Approximate values: calculated results with some random noise added.

If approximate r²SCAN+rVV10 with HSE06 band edges is used for cubic SrPd2(111) on rhombohedral ZnGeO3(0001) (remark: this method failed a lab check: a barrier's change between two metals on one substrate), the resulting barrier height Φ_Bp is about 4.30 eV.
For the energy at the top of the highest solute-atom jump for migration of the Al(In)–V(In) pair in InP (indium phosphide) (F-43m, zinc-blende, q=-3), the approximate DFT-HSE06 value is 1.98 eV.
Applied to a Be substitutional on Ga paired with an As vacancy in ZB AsGa (remark: v_As can rearrange into a lower defect), approximate DFT-HSE06 gives the E_bind for neutral pair from neutral constituents (isolated defects minus complex) as about 1.53 eV.
If approximate DFT-HSE06 is used for B on Si's site next to P on Si's site in Si2N2O (Cmc21) (remark: some electrons of B_Si–P_Si(-4) may be the host's own; B_Si–P_Si(-4) may not be converged; the host may rearrange around B_Si–P_Si(-4)), the resulting metastable E(-3/-4) - E_VBM is about 6.32 eV.
Approximate r²SCAN+rVV10 with HSE06 band edges | monolayer BiOBr on In(101) (remark: this method failed a lab check: a barrier's change between two contacts, against spectra) | barrier height Φ_Bn | about -1.0 eV
The approximate DFT-r2SCAN number for the lowest obtained energy ΔE_min at 3.39 Å defect spacing and charge 0, measured from the closest-pair configuration of a N substitutional on O paired with a P substitutional on Ge in α-quartz GeO2 is 0.56 eV.
Result for the HfSi2/Si(001) contact, with Ti segregation (remark: this method failed its lab check), approximate r²SCAN with HSE06 band edges level, barrier height Φ_Bn: about 0.81 eV.
Next is H at an interstitial site paired with H at an interstitial site in theta-Al2O3, where approximate DFT-HSE06 puts the metastable E(-1/-2) - E_VBM at 3.28 eV.
Here the E_bind for (V(La)-V(O))^• formed from V(La)′ + V(O)^•• (isolated defects minus complex) for a lanthanum–oxygen divacancy in hexagonal La2O3 (P-3m1) (remark: the host may rearrange around v_La–v_O(+1); the host may rearrange around v_La(-1)) is given by approximate DFT-r2SCAN as 1.41 eV.
